Properties predicted by machine learning for known or invented materials (not simulated directly)

With ML-r2SCAN+U, we obtain for RhCoNaF₆ in P312, No. 149 a CBM effective mass of 14 m_0.